| Formula | Space group | Method | Result |
|---|---|---|---|
| Mn₄Cr₂Ga₃C₃ | C2/c | ML-r²SCAN | intraband plasma frequency 1.8 eV |
| Ca₆Rh₂Au | Immm | ML-r²SCAN | intraband plasma frequency 2.3 eV |
| Ni₂P₅O₁₆ | R3̄ | ML-r2SCAN+U | intraband plasma frequency 0.5 eV |
| SrPd4Te2 | P42/mnm | ML-r²SCAN | intraband plasma frequency 3.2 eV |
| Sr2Pt7ZnAs3 | I-4m2 | ML-r²SCAN | intraband plasma frequency 2.6 eV |
| Y2Ag15Cu2 | R-3m | ML-r²SCAN | intraband plasma frequency 4.8 eV |
| YNiHfFe | P4mm | ML-r²SCAN | intraband plasma frequency 4.2 eV |
| Ba6PdSb2Au | P21/c | ML-r²SCAN | intraband plasma frequency 1.1 eV |
| Sr₃Rh₂Ga₉ | Immm | ML-r²SCAN | intraband plasma frequency 3.3 eV |
| TlFeSe2 | P63/mmc | ML-r²SCAN | intraband plasma frequency 1.2 eV |
| ZrIr₂Al₄ | I4/mmm | ML-r²SCAN | intraband plasma frequency 4.1 eV |
| CaMg3B3Ir2W3 | R3m | ML-r²SCAN | intraband plasma frequency 3.3 eV |
| LaYBi | I4/mmm | ML-r²SCAN | intraband plasma frequency 2.8 eV |
| Cu₃Be₄O₁₂ | Im3̄ | ML-r²SCAN | intraband plasma frequency 1.7 eV |
| Sr₄Ag₂Mg | R3̄m | ML-r²SCAN | intraband plasma frequency 3.1 eV |
| NdNi2In | Pmma | ML-r²SCAN | intraband plasma frequency 3.7 eV |
| DyZr₂Cu | I4/mmm | ML-r²SCAN | intraband plasma frequency 3.2 eV |
| SmCrSi₂ | Cmcm | ML-r²SCAN | intraband plasma frequency 2.3 eV |
| HfZr₂Sc₆Co₃Pt₆ | C2/m | ML-r²SCAN | intraband plasma frequency 2.7 eV |
| PbW₂O₆ | Fm3̄m | ML-r²SCAN | r2SCAN plasma frequency 5.0 eV |
| Y₆Al₂Pt | Fm3̄m | ML-r²SCAN | intraband plasma frequency 1.9 eV |
| Ti4NbGe3 | I4/mcm | ML-r²SCAN | intraband plasma frequency 2.4 eV |
| Sc₃B₂ | Immm | ML-r²SCAN | intraband plasma frequency 3.0 eV |
| Ru₆Ge₅Rh | Cmmm | ML-r²SCAN | intraband plasma frequency 4.8 eV |
| WB₃ | I4₁/amd | ML-r²SCAN | intraband plasma frequency 3.4 eV |
| LaYTiAl | Amm2 | ML-r²SCAN | intraband plasma frequency 1.8 eV |
| CoGeTe₄ | C2/m | ML-r2SCAN+rVV10 | intraband plasma frequency 3.9 eV |
| Hf₂Ti₂N₃ | P2/m | ML-r²SCAN | intraband plasma frequency 3.7 eV |
| Ag3Th | Fm-3m | ML-r2SCAN, from the Fermi surface | direction-averaged plasma frequency 4.8 eV |
| MgZn₃W₁₂ | P4/mmm | ML-r²SCAN | intraband plasma frequency 3.8 eV |
| Na₇CrSb₇Te₉ | P1̄ | ML-r2SCAN+rVV10 | intraband plasma frequency 1.0 eV |
| ScAg₂Al | P6₃/mmc | ML-r²SCAN | intraband plasma frequency 4.2 eV |